These calculated values have been blurred a little, so none is exact

crystal & symmetry & case & theory & remark & result \\
\hline
baddeleyite-type hafnium oxide & - & complex of a substitutional C impurity at the O site and a substitutional Sn impurity at the Hf site & approximate HSE06 hybrid DFT & the host may rearrange around C_O–Sn_Hf(+6); C_O–Sn_Hf(+6) may not be converged; the host may rearrange around C_O(+6); C_O(+6) may not be converged & binding energy of the complex ((C$_\text{O}$–Sn$_\text{Hf}$)$^{6+}$ from C$_\text{O}^{6+}$ + Sn$_\text{Hf}^{0}$, positive = bound) -0.54 eV \\
α-alumina & R$\bar{3}$c, #167 & complex of a substitutional C impurity at the O site and a substitutional Si impurity at the Al site & approximate HSE06 hybrid DFT & the host may rearrange around C_O–Si_Al(+7); C_O–Si_Al(+7) may not be converged; C_O(+6) may not be converged & binding energy of the complex ((C$_\text{O}$–Si$_\text{Al}$)$^{7+}$ from C$_\text{O}^{6+}$ + Si$_\text{Al}^{+}$, positive = bound) -2.25 eV \\
diamond cubic Si & Fd-3m & Al on Si's site next to interstitial Ni & approximate HSE06 hybrid DFT & - & trap level E$_t$ − E$_v$ (0/-) 0.69 eV \\
monoclinic ordered Hf$_{0.5}$Zr$_{0.5}$O$_2$ & Pc, #7 & substitutional Ta impurity at the Hf site, compositionally ordered alloy & approximate HSE06 hybrid DFT & some electrons of Ta_Hf(-3) may be the host's own & trap level E$_t$ − E$_v$ (-/3-) 4.78 eV \\
3C-SiC & F-43m & B on C's site next to O on C's site & approximate HSE06 hybrid DFT & - & binding energy of the complex (Fermi level at the valence band maximum, positive = bound) 0.15 eV \\
gallium nitride & - & complex of a substitutional In impurity at the Ga site and Be at an interstitial site & approximate HSE06 hybrid DFT & - & binding energy of the complex (Fermi level at the valence band maximum, positive = bound) 0.29 eV \\
alpha-quartz germanium dioxide & - & complex of a substitutional N impurity at the O site and a substitutional N impurity at the O site & approximate HSE06 hybrid DFT & - & binding energy of the complex (neutral pair from neutral constituents, positive = bound) 1.65 eV \\
fluorite calcium fluoride & - & complex of a native F interstitial and H at an interstitial site & approximate HSE06 hybrid DFT & - & binding energy of the complex ((F$_\text{i}$–H$_\text{i}$)$^{+}$ from F$_\text{i}^{0}$ + H$_\text{i}^{+}$, positive = bound) 0.17 eV \\
α-quartz silica & - & complex of a substitutional C impurity at the O site and a substitutional Ge impurity at the Si site & approximate HSE06 hybrid DFT & C_O–Ge_Si(+2) has rearranged away from the named sites; C_O–Ge_Si can rearrange into a lower defect & trap depth E$_c$ − E$_t$ (2+/0) 5.39 eV \\
InP & F-43m & Sc migration by the vacancy mechanism, zinc-blende, on In's site, paired with a vacancy of In, charge -3 & approximate r2SCAN meta-GGA & - & migration energy (E$_m$) for three-dimensional transport 1.86 eV \\
aluminum nitride & - & complex of a substitutional Ge impurity at the Al site and a substitutional Si impurity at the Al site & approximate HSE06 hybrid DFT & - & trap level E$_t$ − E$_v$ (2+/0) 3.76 eV \\
cubic yttrium oxide & Ia$\bar{3}$, #206 & diffusion of interstitial Ru, bixbyite, q = +2 & approximate r2SCAN meta-GGA & At the highest saddle the closed shell isn't the lowest electronic state; If the spin changes on the way, to 2 unpaired electrons, the barrier in r2SCAN could be as low as 3.00 eV; If the spin changes on the way, to 2 unpaired electrons, the barrier in HSE06 could be as low as 3.08 eV; If the spin changes on the way, to 4 unpaired electrons, the barrier in r2SCAN in the smaller cell could be as low as 3.35 eV & migration energy (E$_m$) for three-dimensional transport 3.84 eV \\
β-gallium oxide & - & complex of a substitutional Si impurity at the Ga site and a substitutional Sn impurity at the Ga site & approximate HSE06 hybrid DFT & - & binding energy of the complex ((Si$_\text{Ga}$–Sn$_\text{Ga}$)$^{2+}$ from Si$_\text{Ga}^{+}$ + Sn$_\text{Ga}^{+}$, positive = bound) -0.62 eV \\
InGaZnO4 & P2/m & Ga on Zn's site next to interstitial O, an ordered alloy & approximate HSE06 hybrid DFT & - & binding energy of the complex (neutral pair from neutral constituents, positive = bound) 0.37 eV \\
cubic scandium oxide & Ia$\bar{3}$, #206 & complex of a substitutional Al impurity at the Sc site and a substitutional N impurity at the O site & approximate HSE06 hybrid DFT & Al_Sc–N_O(+5) can rearrange into a lower defect; the host may rearrange around Al_Sc–N_O(+5) & binding energy of the complex ((Al$_\text{Sc}$–N$_\text{O}$)$^{5+}$ from Al$_\text{Sc}^{+}$ + N$_\text{O}^{4+}$, positive = bound) 0.91 eV \\
gallium arsenide & - & diffusion of interstitial F, q = -1 & approximate r2SCAN meta-GGA & - & migration energy (E$_m$) for three-dimensional transport 0.59 eV \\
beta-silicon nitride & P6$_3$/m, #176 & complex of a substitutional Ti impurity at the Si site and H at an interstitial site & approximate HSE06 hybrid DFT & - & trap level E$_t$ − E$_v$ (0/-) 2.57 eV \\
tetragonal strontium titanate & - & complex of a substitutional Mg impurity at the Ti site and a substitutional Na impurity at the Sr site & approximate HSE06 hybrid DFT & sensitive to the host's soft mode; the perfect host can distort, which the reference lacks; the host may rearrange around Mg_Ti–Na_Sr(0); the host may rearrange around Mg_Ti(0) & binding energy of the complex ((Mg$_\text{Ti}$–Na$_\text{Sr}$)$^{0}$ from Mg$_\text{Ti}^{0}$ + Na$_\text{Sr}^{-}$ + h⁺, positive = bound) 0.74 eV \\
monoclinic ZrO2 & P21/c & Al on Zr's site next to C on O's site & approximate HSE06 hybrid DFT & - & binding energy of the complex ((Al$_\text{Zr}$–C$_\text{O}$)$^{2+}$ from Al$_\text{Zr}^{-}$ + C$_\text{O}^{3+}$, positive = bound) 2.66 eV \\
hexagonal boron nitride & - & complex of a substitutional Be impurity at the B site and a B vacancy & approximate HSE06 hybrid DFT & Be_B–v_B can rearrange into a lower defect; v_B can rearrange into a lower defect & binding energy of the complex (Fermi level in the middle of the gap, positive = bound) -0.15 eV \\